Estimated by a model fitted to DFT

formula & symmetry & system & theory & remark & result \\
\hline
MgO & Fm-3m & Cd on Mg's site next to Sn on Mg's site & ML-estimated HSE06 & - & binding energy (positive if they attract) (Cd_Mg(0) + Sn_Mg(0) → Cd_Mg–Sn_Mg(0)) 0.18 eV \\
α-quartz SiO$_{2}$ & - & Zr atom occupying a Si lattice site complexed with a Te atom occupying an O lattice site ($\mathrm{Zr_{Si}}$–$\mathrm{Te_{O}}$) & ML-predicted HSE06 & - & binding energy (positive if they attract) (between neutral defects) 0.49 eV \\
beta-Si$_{3}$N$_{4}$ & - & Ba atom occupying a Si lattice site complexed with an As atom occupying a N lattice site ($\mathrm{Ba_{Si}}$–$\mathrm{As_{N}}$) & ML-estimated HSE06 & - & binding energy (positive if they attract) (As_N(+2) + Ba_Si(+1) → As_N–Ba_Si(+3)) 3.53 eV \\
diamond cubic Si & Fd$\bar{3}$m, #227 & interstitial Fe complexed with a substitutional Cl impurity ($\mathrm{Fe_{i}}$–$\mathrm{Cl_{Si}}$) & ML-estimated HSE06 & shallow levels aren't counted & transition level above valence band (+2/+1) 0.36 eV \\
fluorite CaF$_{2}$ & - & Ca vacancy complexed with an O atom occupying a F lattice site ($\mathrm{V_{Ca}}$–$\mathrm{O_{F}}$) & ML-estimated HSE06 & - & binding energy (positive if they attract) (O_F(+1) + v_Ca(-2) → O_F–v_Ca(-1)) 1.94 eV \\
monoclinic ZrO2 & P21/c & Cl on O's site next to interstitial Fe & ML-HSE06 & - & binding energy (positive if they attract) (Fermi level at the conduction band's bottom) 0.58 eV \\
bixbyite Y$_{2}$O$_{3}$ & - & Hf atom occupying an Y lattice site complexed with a Cl atom occupying an O lattice site ($\mathrm{Hf_{Y}}$–$\mathrm{Cl_{O}}$) & surrogate HSE06 & shallow levels aren't counted & transition level above valence band (+1/0) 4.85 eV \\
theta-Al$_{2}$O$_{3}$ & - & interstitial C complexed with interstitial C ($\mathrm{C_{i}}$–$\mathrm{C_{i}}$) & estimated HSE06 & - & binding energy (positive if they attract) (C_i(0) + C_i(0) → C_i–C_i(0)) 2.64 eV \\
cubic diamond (C) & - & Au–vacancy pair ($\mathrm{V_{C}}$–$\mathrm{Au_{C}}$) & surrogate HSE06 & - & binding energy (positive if they attract) (Fermi level at mid-gap) 8.01 eV \\
HfZrO4 & Pc & Mg on Hf's site next to interstitial Fe, an ordered alloy & ML-predicted HSE06 & - & binding energy (positive if they attract) (Mg_Hf(-2) + Fe_i(-2) → Mg_Hf–Fe_i(-4)) -0.13 eV \\
rutile TiO$_{2}$ & - & Ti vacancy complexed with a Li atom occupying a Ti lattice site ($\mathrm{V_{Ti}}$–$\mathrm{Li_{Ti}}$) & ML-predicted HSE06 & - & binding energy (positive if they attract) (Fermi level at the host's own trapped hole's level) 0.7 eV \\
bixbyite Sc$_{2}$O$_{3}$ & - & diffusion of the $\mathrm{Cl_{O}}$-$\mathrm{V_{O}}$ complex, q = +1 & surrogate r2SCAN & - & migration barrier 2.96 eV \\
wurtzite AlN & - & Ta atom occupying an Al lattice site complexed with a Fe atom occupying an Al lattice site ($\mathrm{Ta_{Al}}$–$\mathrm{Fe_{Al}}$) & ML-predicted HSE06 & shallow levels aren't counted & transition level above valence band (+2/+1) 2 eV \\
beta-Ga$_{2}$O$_{3}$ & C2/m, #12 & Li atom occupying a Ga lattice site complexed with a Cl atom occupying an O lattice site ($\mathrm{Li_{Ga}}$–$\mathrm{Cl_{O}}$) & surrogate HSE06 & - & binding energy (positive if they attract) (Cl_O(+1) + Li_Ga(0) → Cl_O–Li_Ga(+1)) 1.2 eV \\
diamond-cubic Ge & Fd$\bar{3}$m, #227 & interstitial N complexed with a vacancy ($\mathrm{N_{i}}$–$\mathrm{V_{Ge}}$) & surrogate HSE06 & - & binding energy (positive if they attract) (v_Ge(-1) + N_i(0) → v_Ge–N_i(-1)) 2.28 eV \\
4H-SiC & - & diffusion of the $\mathrm{As_{C}}$-$\mathrm{V_{C}}$ complex, q = -1 & surrogate r2SCAN & - & migration barrier 3.83 eV \\
romarchite (SnO) & - & interstitial F complexed with a Be atom occupying a Sn lattice site ($\mathrm{F_{i}}$–$\mathrm{Be_{Sn}}$) & surrogate HSE06 & - & binding energy (positive if they attract) (Be_Sn(0) + F_i(-1) → Be_Sn–F_i(-1)) 0.56 eV \\
InGaZnO4 & P2/m & Fe on Zn's site next to Fe on Zn's site, an ordered alloy & estimated HSE06 & - & binding energy (positive if they attract) (Fe_Zn(0) + Fe_Zn(0) → Fe_Zn–Fe_Zn(0)) 0.12 eV \\
h-BN & - & Ga atom occupying a B lattice site complexed with an Al atom occupying a B lattice site ($\mathrm{Ga_{B}}$–$\mathrm{Al_{B}}$) & estimated HSE06 & - & binding energy (positive if they attract) (Al_B(-2) + Ga_B(0) → Al_B–Ga_B(-2)) 0.76 eV \\
wurtzite ZnO & P63mc & Ca on Zn's site next to Cu on Zn's site & ML-predicted HSE06 & - & binding energy (positive if they attract) (Ca_Zn(0) + Cu_Zn(0) → Ca_Zn–Cu_Zn(0)) 0.08 eV \\
bixbyite In$_{2}$O$_{3}$ & - & interstitial Cr complexed with a S atom occupying an O lattice site ($\mathrm{Cr_{i}}$–$\mathrm{S_{O}}$) & ML-estimated HSE06 & - & binding energy (positive if they attract) (between neutral defects) 0.28 eV \\
polar orthorhombic HfO$_{2}$ & - & Sc hopping between interstitial positions, q = +3 & estimated r2SCAN & - & migration barrier 2.56 eV \\
cubic GaSb & - & interstitial Cr complexed with a Ta atom occupying a Ga lattice site ($\mathrm{Cr_{i}}$–$\mathrm{Ta_{Ga}}$) & ML-HSE06 & - & binding energy (positive if they attract) (Ta_Ga(0) + Cr_i(+1) → Ta_Ga–Cr_i(+1)) 0.32 eV \\
rutile GeO$_{2}$ & - & N hopping between interstitial positions, q = +2 & ML-predicted HSE06 & - & migration barrier 1.2 eV \\
Cu & Fm-3m & vacancy-assisted diffusion of substitutional B on Cu sites, fcc & ML-estimated r2SCAN & - & migration barrier 0.97 eV \\
2H-WS$_{2}$ & - & interstitial O complexed with a Be atom occupying a W lattice site ($\mathrm{O_{i}}$–$\mathrm{Be_{W}}$) & surrogate HSE06 & shallow levels aren't counted & transition level above valence band (0/-1) 0.55 eV \\
zincblende InP & - & P-on-In antisite defect complexed with a Nb atom occupying an In lattice site ($\mathrm{P_{In}}$–$\mathrm{Nb_{In}}$) & ML-estimated HSE06 & shallow levels aren't counted & transition level above valence band (+1/0) 1.07 eV \\
wurtzite GaN & - & interstitial vanadium complexed with interstitial Fe & ML-predicted HSE06 & shallow levels aren't counted & transition level above valence band (+1/0) 2.88 eV \\
molybdenite (MoS$_{2}$) & P6$_{3}$/mmc, #194 & N atom occupying a S lattice site complexed with an In atom occupying a Mo lattice site ($\mathrm{N_{S}}$–$\mathrm{In_{Mo}}$) & ML-predicted HSE06 & - & binding energy (positive if they attract) (between neutral defects) 0.26 eV \\
hexagonal La$_{2}$O$_{3}$ & - & Ta atom occupying a La lattice site complexed with a Se atom occupying an O lattice site ($\mathrm{Ta_{La}}$–$\mathrm{Se_{O}}$) & ML-HSE06 & - & binding energy (positive if they attract) (Fermi level at mid-gap) 0.83 eV \\
zincblende CdTe & - & Sb hopping between interstitial positions, q = -1 & ML-r2SCAN & - & migration barrier 0.66 eV \\
zincblende ZnS & - & Al hopping between interstitial positions, q = +3 & ML-HSE06 & - & migration barrier 1.66 eV \\